Tl6PbCl8 [Fm-3m] / ML-r2SCAN+rVV10 / ΔE_f with SOC -1.1 eV/atom